Surrogate-model predictions

At the surrogate r2SCAN meta-GGA level, interstitial P diffusion in ordered Hf0.5Zr0.5O2 (space group Pc, no. 7) (ordered ferroelectric, charge state +1) shows a migration barrier of 1.05 eV.

At the ML-estimated HSE06 hybrid DFT level, a Li–Co defect pair (Li_i–Co_i) in 3C-SiC (remark: shallow levels aren't counted) shows a (3+/2+) level relative to the valence band maximum of 0.17 eV.

According to ML-predicted HSE06 hybrid DFT, a H–I defect pair (H_i–I_N) in wurtzite AlN has a binding energy of the complex (energy cost of separating the pair) for I_N^2+ + H_i^- -> (I_N-H_i)^+ of 1.77 eV.

According to ML-predicted HSE06 hybrid DFT, a vacancy–P defect pair (VHf–PO) in baddeleyite-type HfO2 (remark: shallow levels aren't counted) has a (3-/5-) level relative to the valence band maximum of 3.95 eV.

At the surrogate HSE06 hybrid DFT level, interstitial Cl next to interstitial Cu in wurtzite GaN (space group P63mc) (remark: shallow levels aren't counted) shows a (2+/+) level relative to the valence band maximum of 1.83 eV.

At the ML-HSE06 hybrid DFT level, interstitial Al diffusion in zirconium oxide (ZrO2) (space group P21/c, no. 14) (monoclinic, charge state +1) shows a migration barrier of 2.4 eV.

At the estimated HSE06 hybrid DFT level, a Zn–C defect pair (ZnGa–CGa) in β-Ga2O3 shows a binding energy of the complex (energy cost of separating the pair) for C_Ga^+ + Zn_Ga^0 -> (C_Ga-Zn_Ga)^+ of 0.84 eV.

At the estimated HSE06 hybrid DFT level, Sn on C's site next to interstitial Li in C (space group Fd-3m) (remark: shallow levels aren't counted) shows a (0/-) level relative to the valence band maximum of 4.04 eV.

According to ML-predicted HSE06 hybrid DFT, a P–Ge defect pair (PO–GeMg) in rocksalt MgO (remark: shallow levels aren't counted) has a (2+/+) level relative to the valence band maximum of 1.5 eV.

According to surrogate HSE06 hybrid DFT, an O–Cl defect pair (O_i–Cl_O) in α-Al2O3 (space group R-3c, no. 167) (remark: shallow levels aren't counted) has a (2+/+) level's depth below the conduction band minimum of 7.35 eV.

At the ML-estimated HSE06 hybrid DFT level, Bi on Ge's site next to F on Ge's site in diamond-cubic Ge (space group Fd-3m) shows a binding energy of the complex (energy cost of separating the pair) for neutral defects of 1.69 eV.

At the ML-HSE06 hybrid DFT level, Mo on In's site next to Ti on In's site in bixbyite In2O3 (space group Ia-3) (remark: shallow levels aren't counted) shows a (4+/3+) level relative to the valence band maximum of 1.4 eV.

According to ML-estimated HSE06 hybrid DFT, an O–Ta defect pair (O_i–Ta_W) in 2H-WSe2 (space group P63/mmc, no. 194) has a binding energy of the complex (energy cost of separating the pair) for neutral defects of 0.39 eV.

At the surrogate r2SCAN meta-GGA level, interstitial N diffusion in SiO2 (space group P3221, no. 154) (α-quartz, charge state +3) shows a migration barrier of 1.19 eV.

According to ML-estimated HSE06 hybrid DFT, Cu on Zn's site next to I on O's site in wurtzite ZnO (space group P63mc) (remark: shallow levels aren't counted) has a (+/0) level relative to the valence band maximum of 2.07 eV.

According to ML-estimated r2SCAN meta-GGA, C migration by the vacancy mechanism in GaAs (space group F-43m) (zinc-blende, on As's site, paired with a vacancy of As, charge -2) has a migration barrier of 2.6 eV.